Calculated results with some random noise added

Formula & Case & Theory & Remark & Complex binding energy (> 0 is attractive) for Nb_Hf• + N_i• -> (Nb_Hf–N_i)•• [eV] \\
\hline
monoclinic hafnium dioxide & Nb dopant on a Hf site neighboring a N interstitial & approximate HSE06 hybrid DFT & Nb_Hf–N_i can rearrange into a lower defect; N_i can rearrange into a lower defect & -0.01 \\